According to ML-r²SCAN, La3C (R-3m) has a universal anisotropy index of 3.7. According to ML-r²SCAN, Na2ZrO3 (Fddd) (at 300 K) has a lattice thermal conductivity (c) of 4.7 W/(m K). At the ML-r2SCAN+U level, K2BaCaPd2F14 (P2/c) (at 300 K) shows a lattice thermal conductivity of 0.82 W/(m K). According to ML-r2SCAN+rVV10 with HSE06 band edges, P-4m2 AlInP2(112) [zincblende (110)] on P-3m1 SrMg2N2(0001) has a conduction offset (film less substrate) of -0.82 eV. According to ML-r²SCAN, YPt9In3 (C2/m) has an interband ε2 (0.75 eV) of 58. According to ML-r²SCAN, Ti4Ir5Ni (P4/mmm) has an elastic constant (C13) of 192 GPa. According to ML-r²SCAN, Mg3Ga2In9 (Immm) has a colour CIELAB (L*) of 93.6. According to ML-r²SCAN, ordered Ir3Sn0.5Si0.5 (P4/mmm) has a mean sound speed of 2.98 km/s.